Surrogate-model predictions

- 4H-SiC (space group P63mc), Se substituting for C paired with Se at a Si site: ML-HSE06 (remark: shallow levels aren't counted) (+4/+2) level measured from the valence band maximum 0.53 eV